Estimated by a model fitted to DFT

Crystal, Theory, Remark, Work of separation [J/m²]
C15 YRh2 (111)/L12 NbIr3 (111), ML-estimated r2SCAN+rVV10, -, 4.25
Fe (110)/orthorhombic perovskite-type YAlO3 (001), ML-estimated r2SCAN+rVV10, this method failed a lab check: a work of adhesion's change between two substrates, 1.78
tetragonal Zr9S2 (001)/SiO2 (001) (P4_12_12), ML-estimated r2SCAN+rVV10, this method failed a lab check: work of separation, 3.2
bcc Cr (110)/tetragonal AlInAs2 (112) [zincblende (110)], ML-estimated r2SCAN+rVV10, this method failed a lab check: work of separation, 2.37
rhombohedral Sb2Te3 (0001)/rock-salt NdN (100), ML-estimated r2SCAN+rVV10, -, 0.69
Fd-3m TiW(100) [bcc (100)] on Immm V3B4(001), ML-estimated r2SCAN+rVV10, -, 4.61
perovskite Ti3AlC (110)/cubic BP (110), ML-estimated r2SCAN+rVV10, this method failed a lab check: work of separation, 3.31
I-4 Ni3P(100) on I4/mcm Ta2Si(211), ML-estimated r2SCAN+rVV10, -, 4.32
cubic CdS (111)A/rhombohedral KHoS2 (0001), ML-estimated r2SCAN+rVV10, -, 0.42
Mg(0001) on TiO2(101) (anatase structure), ML-estimated r2SCAN+rVV10, this method failed a lab check: a work of adhesion's change between two substrates, 1.15
Fd-3m LuIr2(110) on P4/mbm Hf3Ge2(110), ML-estimated r2SCAN+rVV10, -, 5.08
monoclinic HfTe3 (001)/fcc Cu (110), ML-estimated r2SCAN+rVV10, -, 1.34
tetragonal V3B2 (100)/fluorite CaF2 (110), ML-estimated r2SCAN+rVV10, this method failed a lab check: work of separation, 1.56
body-centered tetragonal In (001)/cubic Pd13Te3 (100), ML-estimated r2SCAN+rVV10, -, 2.92
Cmcm ZrGe2(010) on I4/mmm Gd2BiO2(101), ML-estimated r2SCAN+rVV10, -, 1.72
trigonal MgI2 (0001)/cubic CaSe (100), ML-estimated r2SCAN+rVV10, -, 0.19